A fitted model's guesses for materials that may not exist (not simulated directly):

[ML-r²SCAN+rVV10] amorphous Zr54Ti38Sr8 oxide (remark: a learned potential made the glass): elastic modulus (E) = 123 GPa
[ML-r²SCAN+rVV10] amorphous Si81Ta19 oxynitride with 11% N (remark: a learned potential made the glass): elastic modulus (E) = 80 GPa
[ML-r²SCAN+rVV10] amorphous B₆₆H₃₄ (ρ = 1.936 g/cm³) (remark: a learned potential made the glass): elastic modulus (E) = 202 GPa
[ML-r²SCAN+rVV10] amorphous Si₄₇S₅₃ (remark: a learned potential made the glass): elastic modulus (E) = 26 GPa
[ML-r²SCAN+rVV10] amorphous 80.2SiO₂–8.5Y₂O₃–4.5P₂O₅–6.8TiO₂ (mol%) (remark: a learned potential made the glass): elastic modulus (E) = 66 GPa
[ML-r²SCAN+rVV10] amorphous Hf₀.₇La₀.₃O₀.₂₂₂N₁.₀₈₅ (remark: a learned potential made the glass): elastic modulus (E) = 124 GPa
[ML-r²SCAN+rVV10] amorphous Ta69N15C16 at 2.249 g/cm³ (remark: a learned potential made the glass): elastic modulus (E) = 234 GPa
[ML-r²SCAN+rVV10] amorphous P₂S₈₇Se₁₁ (remark: a learned potential made the glass): elastic modulus (E) = 11 GPa
[ML-r2SCAN] amorphous Ti37Co32Zr25Nb6 (remark: a learned potential made the glass; the modulus is about 15% above a fully relaxed glass's): elastic modulus (E) = 91 GPa
[ML-r²SCAN+rVV10] amorphous As₁₁Ga₁₁Ge₅Te₇₃ (remark: a learned potential made the glass): elastic modulus (E) = 21 GPa
[ML-r²SCAN+rVV10] amorphous 70.9ZrO₂–16.3La₂O₃–12.8TiO₂ (mol%) (remark: a learned potential made the glass): elastic modulus (E) = 116 GPa
[ML-r²SCAN+rVV10] amorphous La89Hf11 oxynitride with 5% N (remark: a learned potential made the glass): elastic modulus (E) = 81 GPa
[ML-r²SCAN+rVV10] amorphous Al70Ti30 oxide (remark: a learned potential made the glass): elastic modulus (E) = 151 GPa
[ML-r²SCAN+rVV10] amorphous 40.1B₂O₃–38SrO–16.1TiO₂–5.8Lu₂O₃ (mol%) (remark: a learned potential made the glass): elastic modulus (E) = 58 GPa
[ML-r²SCAN+rVV10] amorphous In52Ge31Zn15Sn2 oxide (remark: a learned potential made the glass): elastic modulus (E) = 96 GPa
[ML-r²SCAN+rVV10] amorphous 72GeO₂–28ZrO₂ (mol%) (remark: a learned potential made the glass): elastic modulus (E) = 67 GPa